Estimates for ideal, clean interfaces

Sb2Te3(0001) [R-3m]/Rb2TeCl6(100) [Fm-3m]
functional: estimated r2SCAN+rVV10
work of interfacial separation: 0.15 J m⁻²

Ir2Si(100) [Pnma]/CuTe(001) [Pmmn]
functional: estimated r2SCAN+rVV10
work of interfacial separation: 1.69 J m⁻²

CoS2(100) [Pa-3]/Pd4Se(001) [P-421c]
functional: estimated r2SCAN+rVV10
work of interfacial separation: 1.87 J m⁻²

Pt(001) on KCl(001) (rock salt structure)
functional: estimated r2SCAN+rVV10
remark: this method failed a lab check: a work of adhesion's change between two substrates
work of separation (WoS): 0.54 J m⁻²

Pt(110) [Fm-3m]/Pm(0001) [P63/mmc]
functional: estimated r2SCAN+rVV10
work of interfacial separation: 4.92 J m⁻²

K2S3(100) [Cmc21]/TlBiS2(0001) [R-3m]
functional: estimated r2SCAN+rVV10
work of interfacial separation: 0.21 J m⁻²

Zr3GeO8(101) [I-42m]/FeAs2(010) [Pnnm]
functional: estimated r2SCAN+rVV10
work of interfacial separation: 0.74 J m⁻²

R-3c Ba3W2O9(01-12) on F-43m NbFeSb(110)
functional: estimated r2SCAN+rVV10
work of interfacial separation: 1.12 J m⁻²

Os(0001)/ZnF2(110) (rutile structure) interface
functional: estimated r2SCAN+rVV10
remark: this method failed a lab check: a work of adhesion's change between two substrates
work of separation (WoS): 0.82 J m⁻²

Hf(0001)/Y2Si2O7(110) (thortveitite structure) interface
functional: estimated r2SCAN+rVV10
remark: this method failed a lab check: a work of adhesion's change between two substrates
work of separation (WoS): 1.62 J m⁻²

TmAu(110) [Pm-3m]/ZrO2(110) [Pca21]
functional: estimated r2SCAN+rVV10
remark: this method failed a lab check: work of separation
work of interfacial separation: 2.5 J m⁻²

BiInO3(010) [Pna21]/BaZnF4(010) [Cmc21]
functional: estimated r2SCAN+rVV10
work of interfacial separation: 0.8 J m⁻²